Rough figures, taken from calculations and perturbed at random.

System: the tetragonal zirconia (001)/orthorhombic Sr3Sn2O7 (100) interface; functional: approximate r2SCAN+rVV10; interfacial work of separation: about 0.6 J m-2.
The band offset shift (Ge − Si) obtained with approximate HSE for substitutional Sn on Ge or Si sites at the Ge/Si(111) interface (incorporated dose: 1.95x10^14 at/cm2) is about 0.00 eV.
Entry for C on O's site next to C on O's site in HfO2 (Pca21) (remark: C_O–C_O(+4) may not be converged; a level of C_O–C_O may be missing): approximate HSE metastable (5+/4+) defect level below the bottom of the conduction band = 5.4 eV.
For a Σ11(113) grain boundary in Rh with F in hole 1 and F for its roomy atom, the approximate r2SCAN (Ansatz, relaxing) energy of segregation per defect is -2.2 eV.
Result for Te substituting for Ge or Si at the Si/Si0.75Ge0.25(001) interface (incorporated dose: 1.66x10^14 at/cm2) (remark: the alloy is an ordered stand-in), approximate r²SCAN level, energy for Ge-site substitution in the Si0.75Ge0.25 interior with respect to the main interfacial site: 0.2 eV.
The value we adopt for the approximate r²SCAN segregation energy E_seg from the InP interior of In0.5Ga0.5As on InP(001) with H incorporated interstitially at the interface (incorporated dose: 1.43x10^14 at/cm2) is about 0.01 eV.
The value we adopt for the approximate HSE (5+/3+) defect level below the bottom of the conduction band of N substituting for O paired with Ta substituting for Hf in monoclinic hafnium dioxide (remark: the host may rearrange around N_O–Ta_Hf(+5)) is about 5.06 eV.
The value we adopt for the approximate HSE complex binding energy (isolated defects minus complex) for neutral pair from neutral constituents of Be at a substitutional site paired with O at a substitutional site in carbon (Fd-3m) is about 6.6 eV.
Property: (2+/+) defect level above the top of the valence band; system: Al substituting for Ti paired with the O vacancy in tetragonal strontium titanium oxide (I4/mcm) (remark: sensitive to the host's soft mode; the perfect host can distort, which the reference lacks); approximate HSE value: 0.71 eV.
For a system consisting of Hf substituting for Al paired with the O vacancy in θ-aluminium oxide (remark: Hf_Al–v_O(+3) has rearranged away from the named sites), the approximate HSE metastable (3+/2+) defect level below the bottom of the conduction band is 3.00 eV.
Question: For the phosphorus impurity replacing the silicon atom at site 1 (surrounded by 4 Si) in atomic layer 2 of sample 3 of an amorphous Ti0.50(Si,Ge)0.50 contact to Si0.5Ge0.5, what is the E_seg relative to the bulk in approximate r2SCAN (Ansatz, on VASP's structure, k points: 4)? Answer: -0.84 eV.
Approximate r²SCAN predicts the migration barrier for 3D percolation for vacancy-mediated Mn diffusion on the Nb sublattice in columbium to be about 0.72 eV.
With the approximate HSE06+SOC functional, the valence-band edge of Si0.875Sn0.125 above that of Si0.28125Ge0.65625Sn0.0625 for Si0.875Sn0.125/Si0.28125Ge0.65625Sn0.0625 on Si0.25Ge0.75(001) works out to -0.18 eV.
Density functional theory with approximate HSE puts the (0/2-) defect level above the top of the valence band for Al substituting for Ge paired with As substituting for Ge in tetragonal germanium oxide (remark: at or just beyond a band edge in HSE06) at about 4.59 eV.
Density functional theory with approximate r²SCAN puts the solute segregation energy ΔE_seg referenced to a bulk-like site in Si for the Si0.5Ge0.5/Si(110) heterojunction with Bi on an interfacial Ge or Si site (incorporated dose: 0.6x10^14 at/cm2) (remark: the alloy is an ordered stand-in) at about -0.09 eV.
Question: For Ni migration by the vacancy mechanism in Ti (P63/mmc, hcp, on Ti's site, paired with a vacancy of Ti), what is the binding energy of the solute-vacancy pair (positive when bound) in approximate r²SCAN? Answer: 0.09 eV.
